Q: What does ML-DFT-r2SCAN give for Ti6NbIr5 [#71]?
A: The max. plasma freq. is 4.6 eV.

Task: estimate the ML-DFT-r2SCAN result for CaMg5Rh6 [#65].
Answer: max. plasma freq. 6.2 eV

Task: estimate the ML-DFT-r2SCAN result for Ir5Zn2GaB2 [#127].
Answer: max. plasma freq. 6.0 eV

Task: estimate the ML-DFT-r2SCAN result for AgCuCrSe3 [#11].
Answer: max. plasma freq. 2.7 eV

Task: estimate the ML-r2SCAN+rVV10 result for CaLa2HfAs4 [P2/m].
Answer: max. plasma freq. 1.6 eV

Q: What does ML-DFT-r2SCAN give for Ba2Zn2GeSi [#187]?
A: The max. plasma freq. is 2.3 eV.

Q: What does ML-DFT-r2SCAN give for Sc2La3AuSi4 [P-4m2]?
A: The max. plasma freq. is 1.9 eV.

Q: What does ML-DFT-r2SCAN give for CeCo2Ge2 [#139]?
A: The max. plasma freq. is 3.7 eV.

Task: estimate the ML-DFT-r2SCAN result for Y2Pt6ZnB [#166].
Answer: max. plasma freq. 3.8 eV

Q: What does ML-DFT-r2SCAN give for Sr13In2Ga4Pd10 [#62]?
A: The max. plasma freq. is 2.0 eV.

Task: estimate the ML-DFT-r2SCAN result for Ti4AuTaN2 [P-6m2].
Answer: max. plasma freq. 3.2 eV

Task: estimate the ML-DFT-r2SCAN result for HoNi2Zn [#51].
Answer: max. plasma freq. 4.5 eV